Crystal & Space group & Theory & ΔE(VB1–VB2) [eV] \\
\hline
Cs5KTi2O7 & P2_1, monoclinic & ML-r²SCAN & 0.00 \\